These calculated values have been blurred a little, so none is exact.

Checked the approximate r2SCAN energy of the highest saddle point for an impurity jump for vacancy-mediated nickel diffusion on the zinc sublattice in ZnS (F-43m, no. 216, zinc-blende, charge state -2, unpaired electrons: 2) and got about 0.77 eV.
With exchange and correlation described by approximate r2SCAN+rVV10 with HSE06 band edges, the valence-band offset (ZrO2 minus ZnO) for a film of cubic ZrO2(111) on hexagonal ZnO(10-10) is -0.99 eV.
If approximate HSE06 is used for hafnium-site tin next to hafnium-site indium in baddeleyite-type HfO2, the resulting transition level (-3/-1) below Ec is 1.1 eV.
The entry for oxygen-site nitrogen next to magnesium-site aluminum in MgO (Fm-3m, no. 225) records the approximate PBE0 double donor level (+1/+2) above Ev as 0.6 eV.
Next is a film of cubic CdS(100) on tetragonal SnO(001), where approximate r2SCAN+rVV10 with HSE06 band edges puts the conduction-band offset (CdS minus SnO) at 0.84 eV.
Approximate r2SCAN predicts the transition level (-2/0) above Ev for a vacancy of Mg next to a vacancy of Mg in MgO (Fm-3m) (remark: v_Mg–v_Mg(0) can rearrange into a lower defect; the host may rearrange around v_Mg–v_Mg(0)) to be about 0.54 eV.
For a system consisting of the AlGaN2(10-10)–V3Pt interface (remark: this method failed its lab check), the approximate r2SCAN with HSE06 band edges electron injection barrier is about 1.9 eV.
What does approximate r2SCAN+rVV10 with HSE06 band edges give for the valence-band offset (PtTeSe minus PtTe2) of PtTe2 on PtTeSe (remark: unreliable, as it has next to no gap; this method failed a lab check: barrier for holes)? -0.82 eV.
